Estimated by a model fitted to DFT

| crystal | method | work of separation [J m-2] |
|---|---|---|
| P6/mmm TiB2(10-12) on top of P63/m Nb3S4(11-20) | surrogate r2SCAN+rVV10 | 2.16 |